Surrogate-model predictions

- GaN (space group P63mc), W interstitial [+6], wurtzite: ML-predicted r2SCAN energy barrier for diffusion (excluding formation) 2.18 eV
- Rh (space group Fm-3m), Cr migration by the vacancy mechanism, fcc, on Rh's site, paired with a vacancy of Rh: surrogate r2SCAN migration energy 1.68 eV
- ZnTe, Mo_i, q = 0, zinc-blende: surrogate HSE06 rate-limiting migration barrier 1.07 eV
- germanium, interstitial Re atom with charge +1: ML-predicted r2SCAN activation energy for migration 1.03 eV
- CdTe (space group F-43m), Ta migration by the interstitial mechanism, zinc-blende, charge +1: estimated r2SCAN long-range migration barrier 0.99 eV
- zinc-blende GaSb, Ti(i) with charge +2: ML-HSE06 migration barrier 1.28 eV
- ZnS, interstitially diffusing As in the +1 charge state, zinc-blende: ML-estimated r2SCAN energy barrier for diffusion (excluding formation) 0.83 eV
- AlN (space group P63mc), As migration by the interstitial mechanism, wurtzite, charge +1: surrogate r2SCAN kinetic barrier to long-range diffusion 1.21 eV
- GaP (space group F-43m), Ta migration by the interstitial mechanism, zinc-blende, charge +2: ML-predicted r2SCAN migration barrier 1.78 eV
- garnet Y3Al5O12, N atom at an interstitial site [-3]: ML-predicted r2SCAN long-range migration barrier 1.45 eV
- LaAlO3 (space group R-3c), 0 state of Pd interstitial, rhombohedral: ML-predicted r2SCAN migration energy 1.23 eV
- orthorhombic Si2N2O, 0 state of S on the N site paired with a N vacancy: ML-HSE06 diffusion barrier 4.99 eV
- Si, Ca_Si bound to a nearest-neighbour Si vacancy with charge 0, diamond-cubic: surrogate r2SCAN migration energy 2.5 eV
- Ag, Au on Ag moving with a neighbouring V_Ag, fcc: ML-predicted r2SCAN activation energy for migration 0.74 eV
- ZrO2 (space group P42/nmc), Ta migration by the interstitial mechanism, tetragonal, charge +2: estimated HSE06 energy barrier for diffusion (excluding formation) 2.14 eV
- BAs, interstitial Cu atoms in the +2 charge state, zinc-blende: ML-HSE06 long-range migration barrier 1.34 eV
- MgO (space group Fm-3m), niobium hopping via vacancies, rock-salt, on Mg's site, paired with a vacancy of Mg, charge -1: estimated HSE06 energy barrier for diffusion (excluding formation) 3.14 eV
- HfO2, Co_int^+2, polar orthorhombic: ML-estimated r2SCAN migration barrier 2.68 eV
- wurtzite ZnO, Br on interstitial sites, q = +3: ML-predicted HSE06 migration barrier 1.05 eV
- Co, Si_Co–V_Co complex, hcp: surrogate r2SCAN migration energy 0.8 eV
- BN, Lu substituting B and migrating via a B vacancy in charge state -3, zinc-blende: ML-predicted r2SCAN rate-limiting migration barrier 3.68 eV
- TiO2 (space group P42/mnm), diffusing Cl interstitials [+3], rutile: ML-r2SCAN migration barrier 1.19 eV
- Y2O3 (space group Ia-3), migration of interstitial cobalt, bixbyite, charge +2: surrogate r2SCAN kinetic barrier to long-range diffusion 1.14 eV
- Mo, As on the Mo site paired with a Mo vacancy, bcc: ML-estimated r2SCAN hopping barrier for long-range diffusion 1.54 eV
- HfZrO4, Se interstitial in charge state -2, ordered ferroelectric: ML-estimated r2SCAN kinetic barrier to long-range diffusion 1.16 eV
- SiC (space group P63mc), N_Si bound to a nearest-neighbour Si vacancy in the +2 charge state, 4H: estimated HSE06 kinetic barrier to long-range diffusion 7.06 eV
- ZnSe (space group F-43m), C interstitial in charge state -2, zinc-blende: surrogate r2SCAN long-range migration barrier 1.05 eV
- rhombohedral LiTaO3, N_O + V_O complex carrying total charge +3: ML-estimated HSE06 migration energy 1.79 eV
- ZrSiO4 (space group I41/amd), migration of interstitial Be, zircon-type, charge +2: ML-estimated r2SCAN migration barrier 0.54 eV
- BeO (space group P63mc), W_int [+6], wurtzite: ML-estimated r2SCAN migration enthalpy 2.95 eV
- bulk 2H-WSe2, interstitial As atoms carrying total charge +1: ML-estimated r2SCAN diffusion barrier 1.02 eV
- InGaAs2 (space group P-4m2), interstitial I atom with charge -1, ordered zinc-blende: surrogate r2SCAN migration barrier 0.78 eV